Estimates, from a fitted model

# ML-estimated Debye temperature [K]; ML-estimated bulk modulus [gigapascals]; ML-estimated Young's modulus E [GPa]; ML-estimated melting point [kelvin]; ML-estimated atomic volume [Å^3]
HgK₂P₄O₁₂ | 309, 36.9, 49.9, 909, 14.7
NaBPd₃ | 269, 124, 117, 1269, 14.0
MgIn2Cu (P4/nmm) | 253, 62, 73, 763, 19.9
Sb₃FeO₅ (P6₃/mcm, no. 193) | 271, 48.9, 61, 1071, 16.0
CoSbRuSe | 304, 136, 165, 1357, 16.5
LuP₂Pd₂ | 274, 136, 145, 1649, 15.8
Ni₂SiS₄ | 388, 86, 104, 1334, 16.5
BaCe | 119, 13.2, 21.0, 1036, 49
Cu₂Zr (P6₃/mmc, no. 194) | 314, 124, 126, 1316, 15.3
Ti₂.₁₅Ir₃Ba₂Si₂ | 247, 84, 110, 1906, 21
LaAl₄Si₂Au | 369, 94, 118, 1412, 19.6
K2TiZnSb2 | 186, 27.0, 36.8, 1081, 30
P₀.₉₆Bi₀.₀₄ (R-3m, no. 166) | 345, 35.1, 71, 876, 20
Mo₃Al₂S | 376, 184, 215, 1813, 15.1
FeO₆OsSr₂ | 407, 158, 169, 1903, 12.2
ZrVTiNbCe | 199, 84, 73, 1348, 21
Pt₃Bi₄Pr₃ | 176, 95, 79, 1569, 25
Ba₀.₅Ca₀.₅S | 304, 52, 79, 2237, 28
LaFe2Si2C | 481, 146, 226, 1741, 14.5
CoSbSe | 371, 112, 181, 1305, 18.2
NiTbSi₃ | 438, 116, 194, 1609, 16.3
Rh₁₂Cd₆Sr₁₁ | 217, 63, 72, 1133, 24
GaCeAs | 264, 71, 105, 1622, 24
As₄Ir₃O₁₂ | 317, 74, 102, 1186, 13.0
Bi₂CaAs₂ | 160, 40.4, 47.2, 856, 28
SiP₃ | 445, 65, 107, 1070, 16.8
ScRh₃B₀.₈₅C₀.₁₅ | 400, 210, 243, 1864, 13.4
GaTeCl₇ | 152, 10.0, 14.4, 409, 30
TbGa2Pt | 277, 113, 138, 1609, 18.5
TlGdS2 | 204, 46.8, 63, 1572, 26
LaB12Ru4 | 674, 238, 393, 2240, 9.6
RuTi₃ (Pm-3n, no. 223) | 380, 152, 143, 1756, 15.7